* Ga solute in Al at 400 K: ML-r²SCAN free energy of segregation to grain boundaries -0.2 eV
* Ir solute in Ni at 450 K: ML-r²SCAN free energy of segregation to grain boundaries -0.2 eV
* Ru solute in Ti at 700 K: ML-r²SCAN free energy of segregation to grain boundaries -0.5 eV
* Ru solute in Pd at 900 K: ML-r²SCAN free energy of segregation to grain boundaries -0.2 eV
* La solute in Rh at 800 K: ML-r²SCAN free energy of segregation to grain boundaries -1.8 eV
* B solute in Mo at 450 K: ML-r²SCAN free energy of segregation to grain boundaries -3.0 eV
* La solute in Ag at 650 K: ML-r²SCAN free energy of segregation to grain boundaries -0.9 eV
* Ti solute in Au at 850 K: ML-r²SCAN free energy of segregation to grain boundaries -0.1 eV
* W in Pd at 850 K: ML-r²SCAN free energy of segregation to grain boundaries -0.1 eV
* Ca in Cu at 550 K: ML-r²SCAN free energy of segregation to grain boundaries -1.4 eV
* strontium in hexagonal close-packed cobalt at 400 K: ML-r²SCAN free energy of segregation to grain boundaries -1.9 eV
* Ca solute in Ni at 600 K: ML-r²SCAN free energy of segregation to grain boundaries -1.6 eV